ML-r2SCAN+rVV10 gives melt-quenched amorphous Ta2O5-Nb2O5-Lu2O3-HfO2 (26.9 mol% Ta2O5, 21 mol% Nb2O5 and 20.2 mol% Lu2O3, balance HfO2) (remark: a learned potential made the glass) a gravimetric density of 7.5 g cm⁻³.
ML-r2SCAN+rVV10 gives melt-quenched amorphous Al0.63Ca0.37OxNy (N/(N+O) = 0.23) (remark: a learned potential made the glass) a ΔE_f of -2.8 eV atom⁻¹.
ML-r2SCAN gives Sc2Rh4ZnSn3 (P-4m2) a ħω_p of 3.7 eV.
ML-r2SCAN predicts that a Rb3SrCaNpO6(110) slab (I41/a) (from the bulk band edges) has a valence band maximum below the vacuum level of 2.3 eV.
ML-r2SCAN+rVV10 predicts that the (001) surface of Ba6Sc4Sn3Ge3Te18 (P2/m) (from the bulk band edges) has a valence band maximum below the vacuum level of 4.8 eV.
ML-r2SCAN+U predicts that Ni2WO6 (Pbcn) has a formation energy of -1.5 eV atom⁻¹.
ML-r2SCAN+rVV10 predicts that Ag(111) on Si-ended La2SiO5(010) (X1 oxyorthosilicate structure) (remark: this method failed a lab check) has a work of separation (WoS) of 0.6 J/m^2.
ML-r2SCAN+rVV10 predicts that the (01-15) surface of LiTmS2 (R-3m) (remark: 4f levels left out) has a valence band maximum below the vacuum level of 5.6 eV.
ML-r2SCAN predicts that a Zr4Re3(0001) slab (P6/mmm) has a meta-GGA (r2SCAN) adsorption energy for *H of -1.0 eV.
ML-r2SCAN gives YIrP (P63mc) a predicted E_g of 0.0 eV.
ML-r2SCAN gives amorphous Si39B37Ge24 oxide (remark: a learned potential made the glass) a static dielectric constant ε_0 of 4.1.
ML-r2SCAN predicts that a Ti5Bi(20-21) slab (P6/mmm) has a meta-GGA (r2SCAN) adsorption energy for *C of -0.2 eV.
ML-r2SCAN with HSE06's shift gives melt-quenched amorphous Ta2O5-SiO2 (40 mol% SiO2, balance Ta2O5) (remark: a learned potential made the glass; this method failed a lab check) a predicted Tauc gap energy E_T of 4.8 eV.
ML-r2SCAN gives a neutral Se vacancy in KAsSe2 (Cc) (Se-rich regime) a defect formation energy of 1.1 eV.
ML-r2SCAN gives LiK3PbTiS6 (C2) a B_0 of 28 GPa.
ML-HSE06 with spin–orbit coupling predicts that the In0.125Al0.3125Ga0.5625P/In0.375Al0.3125Ga0.3125P heterojunction, (001) orientation, at the in-plane lattice constant of GaAs (remark: this method failed a lab check) has a band offset VBM(In0.125Al0.3125Ga0.5625P) − VBM(In0.375Al0.3125Ga0.3125P) of 0.1 eV.
ML-r2SCAN+rVV10 with HSE06 band edges gives Pna21 BeSiN2(010) on P21/m ZrSe3(001) a band offset VBM(BeSiN2) − VBM(ZrSe3) of -1.2 eV.
ML-HSE06 gives Zn on Ti's site in TiSn3O8 (Immm) (remark: further charges may be stable) a (0/-) acceptor level above the valence band of 0.6 eV.
ML-r2SCAN predicts that Br in the Au matrix (T = 500 K) has a GB segregation free energy of -0.6 eV.
ML-r2SCAN predicts that TaFe6Al5 (Cmmm) has a ħω_p of 2.2 eV.
ML-r2SCAN predicts that an AgGaSe2(100) slab (P41212) has a valence band maximum below the vacuum level of 5.8 eV.
ML-r2SCAN gives W2P3 (C2/m) a ħω_p of 2.8 eV.
ML-r2SCAN predicts that Ti4P3 on AlP(110) has a specific interfacial energy of 1.2 J/m^2.
ML-r2SCAN predicts that Zn2NF (I-42d) has a m_e* of 0.27 m0.